Estimates for ideal, clean interfaces

[ML-predicted r2SCAN+rVV10] interface between Sr (111) and CaCO3 (10−14) (remark: this method failed a lab check: a work of adhesion's change between two substrates): work of separation = 0.61 J/m^2